Estimates, from a fitted model

ML-estimated band gap E_g [eV]:
EuZn1.92Mg0.08Sb2 | 0.45
Ti₂Co₂Ge₂O₉ | 2.16
tetragonal NaFeSe₂ (I-42d) | 0.86
Rb2Hg2PdCl7.94I0.06 | 2.51
Nd4Se2SO7 | 2.64
Al0.78Ga0.22As0.56Sb0.44 | 1.51
Ag₃AlC₂S₇ | 2.94
SiTe5 | 0.49